Output of a DFT surrogate for materials that may not exist

Compound, Space group, System, Method, Result
LaCaBa2Se4, #10, -, ML-r²SCAN+rVV10, intraband plasma frequency 3.05 eV
BaBi2O4, C2/m, "Ba migration by the vacancy mechanism, charge: 2, path: the easiest", ML-HSE06 on a learned potential's paths, activation energy for migration 0.79 eV
In2CdSc (102) surface, #123, -, ML-RPBE, energy of adsorption of CO (GGA-RPBE) -0.95 eV
Na3TaRe5O12, R-3m, -, ML-HSE06, predicted band gap E_g 1.70 eV